Machine-learning estimates, not calculations

formula & space group & case & theory & result \\
\hline
monoclinic HfO2 & - & B_Hf-Ba_Hf complex & surrogate HSE06 & association energy for B_Hf(-1) + Ba_Hf(0) → B_Hf–Ba_Hf(-1) 2.43 eV \\
HfSiO4 & I41/amd & nearest-neighbor pair of an extra, interstitial Cl atom and Lu substituting for Hf & ML-HSE06 & charge-conserving binding energy for Lu_Hf(-1) + Cl_i(+2) → Lu_Hf–Cl_i(+1) 1.28 eV \\
bulk 2H-MoS2 & - & F on S's site next to Fe on Mo's site & ML-predicted HSE06 & reaction energy gain for F_S(+1) + Fe_Mo(0) → F_S–Fe_Mo(+1) 0.06 eV \\
Hf0.5Zr0.5O2 in hafnia's polar orthorhombic form, with Hf and Zr in alternate (001) planes & - & substitutional Re on the Zr site and Lu at a site normally held by Hf on neighbouring sites & ML-predicted HSE06 & binding energy (positive if they attract) (Lu_Hf(-1) + Re_Zr(-2) → Lu_Hf–Re_Zr(-3)) -0.17 eV \\
crystalline InGaZnO4, with Ga and Zn ordered in rows & - & Na on Zn's site next to Re on Ga's site & estimated HSE06 & stabilization energy of the pair in Na_Zn(-1) + Re_Ga(+4) → Na_Zn–Re_Ga(+3) 1.32 eV \\
corundum (Al2O3) & - & complex of arsenic on the oxygen site and a C_O substitution & estimated HSE06 & association energy for As_O(0) + C_O(+2) → As_O–C_O(+2) 3.53 eV \\
2H-WSe2 & - & rhenium on the tungsten site paired with strontium in place of one tungsten atom & ML-predicted HSE06 & binding energy (positive if they attract) (Re_W(0) + Sr_W(-3) → Re_W–Sr_W(-3)) 0.75 eV \\
wurtzite GaN & P63mc & V_Ga defect paired with a vacancy left by a missing Ga atom at nearest-neighbour distance & ML-estimated HSE06 & binding energy (positive if they attract) (v_Ga(-1) + v_Ga(0) → v_Ga–v_Ga(-1)) 1.04 eV \\
Si-I & - & K on Si's site next to interstitial H & ML-predicted HSE06 & binding energy (positive if they attract) (between neutral defects) 2.1 eV \\
rutile GeO2 & - & substitutional Ca on the Ge sublattice next to a Ga atom occupying a Ge site & ML-predicted HSE06 & E_B (neutral) 0.9 eV \\
monoclinic ZrO2 & - & Ga_Zr-Cl_i complex & ML-predicted HSE06 & binding energy for Ga_Zr(0) + Cl_i(+1) → Ga_Zr–Cl_i(+1) 1.43 eV \\
α-quartz SiO2 & P3221 & Ba_Si-C_O complex & ML-estimated HSE06 & binding energy (positive if they attract) (Ba_Si(0) + C_O(+2) → Ba_Si–C_O(+2)) 7.25 eV \\
germanium & - & complex of lithium replacing a germanium atom and tellurium substituting for germanium & estimated HSE06 & pair binding energy for a Fermi level at the conduction band's bottom 2.11 eV \\
4H-SiC & P63mc & nearest-neighbor pair of a S atom occupying a Si site and B substituting for C & ML-estimated HSE06 & energy gain upon B_C(-1) + S_Si(+1) → B_C–S_Si(0) 1.56 eV \\
cubic diamond (C) & - & K_C-P_C pair & ML-estimated HSE06 & binding energy with the Fermi level at the conduction band's bottom 2.15 eV \\
CaF2 & Fm-3m & Be_Ca-Ta_Ca pair & ML-predicted HSE06 & binding energy (positive if they attract) (Be_Ca(0) + Ta_Ca(0) → Be_Ca–Ta_Ca(0)) 0.81 eV \\
bixbyite Y2O3 & - & complex of C replacing an O atom and an In atom occupying an Y site & ML-predicted HSE06 & neutral-state association energy 0.93 eV \\
bulk 2H-WS2 & - & Cd-on-W substitution and a single Ge atom replacing W on neighbouring sites & ML-predicted HSE06 & binding energy of the neutral pair 0.38 eV \\
wurtzite AlN & - & lithium atom at an interstitial site beside boron substituting for aluminum & estimated HSE06 & complex binding energy, B_Al(0) + Li_i(-1) → B_Al–Li_i(-1) 1.14 eV \\
cubic AlAs & - & Li_Al substitution next to an Al vacancy & ML-estimated HSE06 & neutral complex dissociation energy 0.98 eV \\
bixbyite In2O3 & - & complex of one Cd atom in place of a host In atom and substitutional P on the O site at nearest-neighbour separation & estimated HSE06 & complex binding energy for total charge +2 2.09 eV \\
zinc-blende SiGe & - & interstitial C next to interstitial Co, an ordered alloy & estimated HSE06 & complex binding energy with E_F at the conduction band's bottom 1.47 eV \\
zinc-blende InP & - & Ga occupying one P site paired with As at a site normally held by P at nearest-neighbour distance & surrogate HSE06 & binding energy for As_P(0) + Ga_P(-1) → As_P–Ga_P(-1) 0.12 eV \\
bixbyite Sc2O3 & - & F on O's site next to La on Sc's site & ML-estimated HSE06 & binding energy (positive if they attract) (F_O(-1) + La_Sc(-2) → F_O–La_Sc(-3)) 0.74 eV \\